LaTlTeO6 (No. 163), neutral missing Te atom, Te-rich by ML-r²SCAN+U → E_form 10.1 eV
EuBePH (No. 156) by ML-HSE06 with spin-orbit coupling where it matters, averaged at 300 K, over all directions → average effective mass of holes with the HSE06 hybrid functional 3.2 mₑ